# Approximate values from a learned model for possibly hypothetical materials

Calculations on tetragonal AgPtIn in I4mm, tetragonal with ML-r²SCAN yield a compression modulus of 132 GPa.
With ML-r2SCAN+rVV10, we obtain for a Zn(0001) contact to monolayer MoSi2N4 an unrelaxed work of separation W_sep of 0.37 J m-2.